According to ML-HSE06 hybrid DFT, Cs2V4In3Br4F11 (#6) has an optical dielectric constant of 3.40.
At the ML-HSE06 hybrid DFT level, Cs3In4OBr2Cl4F7 (#1) shows an optical dielectric constant of 2.70.
At the ML-r2SCAN+U and HSE06 level, Cu4P2Pb3W2O16 (#2) shows an optical dielectric constant of 4.16.
According to ML-HSE06 hybrid DFT, Ca(BrO3)2 (#147) has an optical dielectric constant of 2.80.
According to ML-r2SCAN and r2SCAN+rVV10, MgAl2Te4 (#38) has an optical dielectric constant of 6.42.
According to ML-r2SCAN+U and HSE06, Ga(BF4)F (#15) has an optical dielectric constant of 1.99.
At the ML-HSE06 hybrid DFT level, MnC6O6N2H6Se2F6 (#2) shows an optical dielectric constant of 2.42.
According to ML-HSE06 hybrid DFT, Sm16SiC7N24Cl8 (#65) has an optical dielectric constant of 4.52.
According to ML-r2SCAN meta-GGA, Hg3BeS4 (#132) has a high-frequency dielectric constant ε∞ (r2SCAN) of 8.0.
At the ML-r2SCAN and r2SCAN+rVV10 level, SrP4Te2 (#62) shows an optical dielectric constant of 9.8.
According to ML-r2SCAN meta-GGA, Ba9Ca2NiRu3O21 (#11) has an optical dielectric constant of 6.88.
According to ML-HSE06 hybrid DFT, CaNiF6 (R-3m) has an optical dielectric constant of 2.87.
According to ML-r2SCAN meta-GGA, InPtNbO6 (#150) has a high-frequency dielectric constant ε∞ (r2SCAN) of 6.39.
According to ML-HSE06 hybrid DFT, Sr2Si (#62) has an optical dielectric constant of 11.5.
At the ML-HSE06 hybrid DFT level, Be2Bi2O5 (#194) shows an optical dielectric constant of 5.02.
At the ML-r2SCAN meta-GGA level, Rb2LaNb2O7F (P4/mmm) shows an optical dielectric constant of 3.88.
According to ML-r2SCAN+rVV10 and HSE06, NaLiSb4F24 (#146) has an optical dielectric constant of 1.96.
At the ML-r2SCAN meta-GGA level, CoVO4 (P2/c) shows an optical dielectric constant of 11.2.
According to ML-HSE06 hybrid DFT, BaTeO4 (P21/c) has an optical dielectric constant of 3.18.
At the ML-HSE06 hybrid DFT level, MgNi4O5 (#12) shows an optical dielectric constant of 4.51.
According to ML-HSE06 hybrid DFT, C15H12Br2O3 (#2) has an optical dielectric constant of 2.97.
At the ML-HSE06 hybrid DFT level, Rb2Pa(PO4)2 (#147) shows an optical dielectric constant of 2.53.
According to ML-PBE0, Rb2La2Ta2O9 (#123) has an optical dielectric constant of 3.39.
At the ML-r2SCAN meta-GGA level, Al2Te2S (Cc) shows an optical dielectric constant of 6.07.
According to ML-HSE06 hybrid DFT, Rb2BaGe3Sb2O13 (#146) has an optical dielectric constant of 2.88.
At the ML-HSE06, on the structure from r2SCAN+U level, La2PdTiO6 (#14) shows an optical dielectric constant of 5.49.
According to ML-r2SCAN and HSE06, K2TiF6 (#164) has an optical dielectric constant of 2.18.
At the ML-HSE06 hybrid DFT level, Zn4B6O12Te (#113) shows an optical dielectric constant of 3.44.
According to ML-HSE06 hybrid DFT, CuCo2SiO5 (C2/m) has an optical dielectric constant of 3.65.
According to ML-HSE06 hybrid DFT, AgAlCr4S8 (#216) has an optical dielectric constant of 7.59.
According to ML-r2SCAN meta-GGA, Sr2CdP2 (#36) has a high-frequency dielectric constant ε∞ (r2SCAN) of 7.97.
At the ML-HSE06 hybrid DFT level, FrMg3VCoF12 (#1) shows an optical dielectric constant of 2.09.